Approximate values from a learned model (not simulated directly).

When Li₂CaMg₂P₆ (Cmce) is calculated with ML-r2SCAN and r2SCAN+rVV10, the electronic permittivity is 8.2. When GaSi₃P₃N₁₀ (P1) is calculated with ML-r²SCAN, the electronic permittivity is 4.08.